Specification: ML-estimated Debye temperature Θ_D of ZrIn12, 153 K

Lab notebook, p. 12: Ga2Ag7, ML-estimated Debye temperature θ_D = 187 K

Take the ML-estimated Debye θ of In2LuNi5 to be 281 K.

Nd2Mn3Au9P7 (RT): ML-estimated θ_D = 170 kelvins

Sn2As3Br3O5    ML-estimated Debye characteristic temperature    159 K

- DyInAg: ML-estimated Debye temperature ~ 256 kelvins